Surrogate-model predictions

When a film of cementite-type Cr3C(011) on ferroelectric orthorhombic HfO2(100) is calculated with ML-predicted r²SCAN+rVV10 (remark: this method failed a lab check: work of separation), the ideal work of separation (W_sep) is 2.66 J m-2.
We ran ML-predicted r²SCAN+rVV10 on a film of β-W(111) on orthorhombic Mo2C(101) and found that its ideal work of separation (W_sep) is 6.11 J m-2.
We ran ML-predicted r²SCAN+rVV10 on I4/mmm Pt2Si(112) on P4/nmm LaOCl(001) (remark: this method failed a lab check: work of separation) and found that its ideal work of separation (W_sep) is 0.38 J m-2.
When Fd-3m YRh2(110) on P21/c Pd7Se2(001) is calculated with ML-predicted r²SCAN+rVV10, the ideal work of separation (W_sep) is 3.4 J m-2.
When a film of pyrochlore Bi2Ru2O7(110) on tetragonal GeO2(100) is calculated with ML-predicted r²SCAN+rVV10 (remark: this method failed a lab check: work of separation), the ideal work of separation (W_sep) is 1.24 J m-2.
We ran ML-predicted r²SCAN+rVV10 on a film of orthorhombic Ni2Ge(001) on bcc Li(110) and found that its ideal work of separation (W_sep) is 2.44 J m-2.
When a film of D88 Ti5Si3(0001) on cubic Xe(111) is calculated with ML-predicted r²SCAN+rVV10 (remark: this method failed a lab check: work of separation), the ideal work of separation (W_sep) is 0.34 J m-2.
When Pd(001)/HfGeO4(112) is calculated with ML-predicted r²SCAN+rVV10 (remark: this method failed a lab check: a work of adhesion's change between two substrates), the separation work is 1.66 J m-2.
When a film of monoclinic MgV2O6(10-1) on rhombohedral RbLuO2(0001) is calculated with ML-predicted r²SCAN+rVV10, the ideal work of separation (W_sep) is 0.55 J m-2.
We ran ML-predicted r²SCAN+rVV10 on a film of β′-NbRu(111) on fcc Au(110) and found that its ideal work of separation (W_sep) is 3.94 J m-2.
We ran ML-predicted r²SCAN+rVV10 on a film of cubic YIr2(110) on rutile IrO2(100) and found that its ideal work of separation (W_sep) is 3.79 J m-2.
We ran ML-predicted r²SCAN+rVV10 on a film of hexagonal TaSi2(10-10) on orthorhombic AuSn4(010) and found that its ideal work of separation (W_sep) is 2.04 J m-2.
When a film of rhombohedral PdCoO2(0001) on monazite-type LaVO4(001) is calculated with ML-predicted r²SCAN+rVV10 (remark: this method failed a lab check: work of separation), the ideal work of separation (W_sep) is 1.62 J m-2.
When a film of hexagonal Sr(10-11) on cubic TiRu(110) is calculated with ML-predicted r²SCAN+rVV10, the ideal work of separation (W_sep) is 2.1 J m-2.
We ran ML-predicted r²SCAN+rVV10 on a film of tetragonal Zr3Te(101) on monoclinic Ni3Sn4(100) and found that its ideal work of separation (W_sep) is 2.79 J m-2.
When Fm-3m Cu(110) on Cmc21 WP2(111) is calculated with ML-predicted r²SCAN+rVV10, the ideal work of separation (W_sep) is 2.76 J m-2.